B6P(01-12)/orthorhombic perovskite BaTiO3(010) stack, lattice match 3 | ML-r2SCAN+rVV10 with HSE06 band edges | barrier height for holes going from B6P to BaTiO3 2.17 eV
Au5Pd5Ag10Rb4 (space group I-4m2) | ML-r²SCAN | predicted E_g 0.00 eV
NbIr3/ZnTe(110) Schottky junction | ML-r²SCAN | interfacial energy 1.53 J m⁻²
Cr7N (space group P4/mmm), neutral N vacancy, N-rich | ML-r²SCAN | defect formation enthalpy ΔH_f 2.53 eV